# Predictions of a model fitted to DFT for known or invented materials

1. Ti2TaCr2 (I4/mmm): ML-r²SCAN FM stabilisation energy against the most favourable competing order -9 meV per magnetic atom